Values estimated by a neural network (not calculations)

We ran ML-r²SCAN with HSE06's shift on a-Al0.91Sc0.09O1.5 (remark: a learned potential made the glass; this method failed a lab check) and found that its estimated Tauc gap is 5.90 eV.
When rhombohedral Lu2Ga7N9 (R-3) is calculated with ML-r²SCAN, quasi-harmonic to first order, the mean linear thermal expansion at 300 K by r2SCAN is 4.3 10⁻⁶/K.
We ran an ML model of a dielectric-dependent hybrid+SOC on the interface of Sr0.5Ca0.5TiO3 with SrHfO3, strained to AgNbO3 (001) (remark: this method failed a lab check) and found that its hole barrier from the first layer into the second is 0.67 eV.
We ran ML-r2SCAN on Mg7(AgVO4)4(VO4)2 (P-1) and found that its hole mass is 11.0 m_e.
We ran ML-r²SCAN+rVV10 on triclinic Na3Al4Cu9Te16 (P-1) and found that its shear modulus is 12.2 GPa.
When CeHfMn4F16 (P-1) is calculated with ML-r²SCAN+U, the mean electron mass is 35 m_e.
When monoclinic Ca2Ag2Bi2Te3Se3 (P2_1/m) is calculated with ML-r²SCAN+rVV10, the hole mass is 0.61 m_e.
We ran ML-r2SCAN on AuTc on amorphous Al2O3 (remark: a learned potential made the glass; this method failed a lab check) and found that its effective work function is 4.70 eV.